Values estimated by a neural network (not calculations).

When a film of ThCu2P2(0001) on Ti2Se(100) is calculated with ML-r2SCAN+rVV10 (remark: this method failed a lab check), the interface separation energy is 2.10 J m-2.